ML estimates for materials that may not exist.

Calculations on the ZrTa/a-Al₂O₃ interface with ML-r2SCAN (remark: a learned potential made the glass; this method failed a lab check) yield a metal gate effective work function of 3.69 eV. With ML-r2SCAN+U, we obtain for CaRaSi2O6 (C2/c) a bulk elastic modulus of 82 GPa.